Machine-learning estimates, not calculations

Q: What does ML-r²SCAN+rVV10 give for a film of La (100) [Fm-3m] on AgYTe2 (001) [P-421m] (remark: this method failed a lab check: work of separation)?
A: The work of separation is 1.33 J/m².

Task: estimate the ML-r²SCAN+rVV10 result for a film of CuSe2 (010) [Pnnm] on SiO2 (110) [I-42d] (remark: this method failed a lab check: work of separation).
Answer: work of separation 0.63 J/m²

Q: What does ML-r²SCAN+rVV10 give for a film of SiC (111)B [F-43m] on CdBr2 (0001) [P63mc]?
A: The work of separation is 0.4 J/m².

Q: What does ML-r²SCAN+rVV10 give for a film of Ag2SeO4 (001) [Fddd] on ZrO2 (111) [Fm-3m]?
A: The work of separation is 1.24 J/m².

Q: What does ML-r²SCAN+rVV10 give for a film of Pt (111) [Fm-3m] on ThGe (100) [Fm-3m]?
A: The work of separation is 3.77 J/m².

Task: estimate the ML-r²SCAN+rVV10 result for a film of ScSi (010) [Cmcm] on Si (100) [Fd-3m] (remark: this method failed a lab check: work of separation).
Answer: work of separation 2.92 J/m²

Q: What does ML-r²SCAN+rVV10 give for a film of Ni3P (101) [I-4] on MgCu2 (111) [Fd-3m]?
A: The work of separation is 3.03 J/m².

Task: estimate the ML-r²SCAN+rVV10 result for a film of Cu2CdGeTe4 (110) [I-42m] on CdSnP2 (110) [I-42d].
Answer: work of separation 0.92 J/m²

Q: What does ML-r²SCAN+rVV10 give for the Tl (0001)/Mo-ended A15-type Mo3Si (001) interface (remark: this method has passed no lab check, and failed one on pairs that react)?
A: The work of separation is 1.87 J/m².

Task: estimate the ML-r²SCAN+rVV10 result for a film of SrAl4O7 (110) [C2/c] on GdTaO4 (010) [P2/c].
Answer: work of separation 1.64 J/m²

Q: What does ML-r²SCAN+rVV10 give for Fm-3m Cu(111) on Fm-3m InTe(100)?
A: The work of separation is 1.49 J/m².

Q: What does ML-r²SCAN+rVV10 give for Cmce CoGe2(110) on Fm-3m Rh(111)?
A: The work of separation is 3.96 J/m².

Task: estimate the ML-r²SCAN+rVV10 result for R-3 Ba2BiSbO6(11-20) on R-3c GaF3(10-14).
Answer: work of separation 1.73 J/m²

Q: What does ML-r²SCAN+rVV10 give for a film of PtSb (10-11) [P63/mmc] on VB2 (10-12) [P6/mmm]?
A: The work of separation is 3.12 J/m².

Q: What does ML-r²SCAN+rVV10 give for P63/mmc Ti(0001) on I41/amd Sn(110)?
A: The work of separation is 2.87 J/m².

Task: estimate the ML-r²SCAN+rVV10 result for a film of W (100) [Im-3m] on Ge4As2Te7 (0001) [R-3m] (remark: this method failed a lab check: work of separation).
Answer: work of separation 2.92 J/m²

Task: estimate the ML-r²SCAN+rVV10 result for a film of MoO2 (100) [P21/c] on Pt (100) [Fm-3m].
Answer: work of separation 2.09 J/m²

Q: What does ML-r²SCAN+rVV10 give for a film of Ag (111) [Fm-3m] on FeRh (100) [Pm-3m]?
A: The work of separation is 2.74 J/m².

Task: estimate the ML-r²SCAN+rVV10 result for Cd(0001) on TiAl-ended Ti3AlC(111) (antiperovskite structure) (remark: this method has passed no lab check, and failed one on pairs that react).
Answer: work of separation 2.16 J/m²

Task: estimate the ML-r²SCAN+rVV10 result for a film of Ir (111) [Fm-3m] on Ca3SiO (100) [Pnma] (remark: this method failed a lab check: work of separation).
Answer: work of separation 2 J/m²

Q: What does ML-r²SCAN+rVV10 give for a film of ZrIr3 (111) [Pm-3m] on Bi2OS2 (001) [P4/nmm] (remark: this method failed a lab check: work of separation)?
A: The work of separation is 1.84 J/m².

Task: estimate the ML-r²SCAN+rVV10 result for a film of ZrB2 (10-11) [P6/mmm] on TbZn (111) [Pm-3m].
Answer: work of separation 2.95 J/m²

Task: estimate the ML-r²SCAN+rVV10 result for Pm-3m ScAl3(110) on Ibam SiSe2(110) (remark: this method failed a lab check: work of separation).
Answer: work of separation 0.67 J/m²

Task: estimate the ML-r²SCAN+rVV10 result for a film of Y3Ge5 (010) [Fdd2] on TaN (10-10) [P-6m2].
Answer: work of separation 1.53 J/m²